| Crystal | Method | Remark | n-type Schottky barrier height [eV] |
|---|---|---|---|
| orthorhombic CuTe(001)/monoclinic SrNb₂O₆(101) stack | ML-r2SCAN+rVV10 with HSE06 band edges | this method failed a lab check | 1.5 |